Crystal	Space group	System	Functional	Remark	Result
Rh2TaSr(101) surface	P4/mmm	-	an ML model of the study of adsorption in HSE06 (starting from r2SCAN's structures)	-	E_ads of OH (HSE06) -1.90 eV
HfAg2CaO4	Pbcm	-	ML-r2SCAN	without LO-TO splitting	highest optical phonon frequency at Γ 689 1/cm
Mo15Sc16PdN48	P1	-	ML-r2SCAN	-	formation energy -1.00 eV atom⁻¹
Ca3Zn9P8	C2	-	ML-r2SCAN	-	hole effective mass 0.53 mₑ
BeGa2O4	R-3	-	ML-r2SCAN	without LO-TO splitting	highest optical phonon frequency at Γ 896 1/cm
amorphous As30Te70	-	-	ML-r2SCAN+rVV10	a learned potential made the glass	mass density (ρ) 5.49 g/cm^3
PbF4	I4/mmm	F vacancy	ML-r2SCAN+rVV10 with HSE06 band edges	further charges may be stable	(0/−) level relative to the valence band maximum 3.24 eV
SrPdC	C2/c	-	ML-r2SCAN	-	formation energy -0.36 eV atom⁻¹
orthorhombic perovskite ScSmO3	-	-	ML-HSE06 with spin-orbit coupling where it matters, averaged at 300 K, over all directions	-	HSE06 mean hole effective mass mh* 2.02 mₑ
Tl3Fr2Cl5	C2/m	-	ML-r2SCAN+rVV10	-	K0 17.6 GPa
PbGeO3(001) surface	I4/m	-	an ML model of the study of adsorption in HSE06+D4 (starting from r2SCAN's structures)	-	adsorption energy E_ads of OH calculated using HSE06 with the D4 dispersion correction 2.04 eV
cubic CdTe(100) with a cubic Nb3Sn(100) overlayer	-	-	ML-r2SCAN+rVV10	this method failed a lab check	separation work 1.99 J m⁻²
NiErGe	Pnma	-	ML-r2SCAN	-	modulus of elasticity in shear 66 GPa
Ir3Ta5O	C2/m	-	ML-r2SCAN+U	-	modulus of elasticity in shear 107 GPa
AlPt2V2Sb	I-42d	-	ML-r2SCAN	-	CBM effective mass 0.82 mₑ
AlTaO4(121) surface	Pnna	from the bulk band edges	ML-r2SCAN	-	ionization potential 8.10 eV
amorphous B0.41Nb0.29Si0.3O1.27N0.446	-	-	ML-r2SCAN+rVV10	a learned potential made the glass	Young's modulus of elasticity 78 GPa
Be2GaAsN4	Pc	-	ML-HSE06 with spin-orbit coupling where it matters, over all directions	-	CBM effective mass 0.39 mₑ
Al3OsY2(21-30) surface	P6_3/mmc	-	ML-r2SCAN+rVV10	-	WF 3.55 eV
amorphous As7S38Te49Se6	-	-	ML-r2SCAN+rVV10	a learned potential made the glass	mass density (ρ) 4.49 g/cm^3
HfLiRbS3(010) surface	Cmcm	-	ML-r2SCAN	-	specific surface energy 0.28 J m⁻²
RuInMg2O6	C2/c	-	ML-r2SCAN	-	K0 151 GPa
Ga2TlN3	Cmc2_1	-	ML-r2SCAN and HSE06	-	total (electronic + ionic) dielectric constant 14.1
amorphous 47.9HfO2–22.7La2O3–29.4SiO2 (mol%)	-	-	ML-r2SCAN+rVV10	a learned potential made the glass	formation energy per atom (E_form) -3.60 eV atom⁻¹